Surrogate-model predictions

- hexagonal Ru (0001) with a Td-WTe2 (001) overlayer: ML-estimated r²SCAN+rVV10 work of separation 1.74 J/m²
- Ccce AuSn4(010) on P4/mmm MnPt(101): ML-estimated r²SCAN+rVV10 work of separation 1.94 J/m²
- tetragonal Ca2ZnN2 (001) with a L21 Co2MnAl (100) overlayer: ML-estimated r²SCAN+rVV10 (remark: this method failed a lab check: work of separation) work of separation 2 J/m²
- trigonal AlPO4 (0001) with an orthorhombic PtGe2 (110) overlayer: ML-estimated r²SCAN+rVV10 (remark: this method failed a lab check: work of separation) work of separation 0.92 J/m²
- monoclinic Ag2SiS3 (001) with a rock-salt CdO (100) overlayer: ML-estimated r²SCAN+rVV10 work of separation 0.55 J/m²
- tetragonal CoSn2 (100) with a B2 PrMg (111) overlayer: ML-estimated r²SCAN+rVV10 work of separation 2.46 J/m²
- cubic Fe (110) with an orthorhombic V3B4 (112) overlayer: ML-estimated r²SCAN+rVV10 work of separation 4.73 J/m²
- cubic V3Sb (100) with a monoclinic NbTe2 (20-1) overlayer: ML-estimated r²SCAN+rVV10 work of separation 1.81 J/m²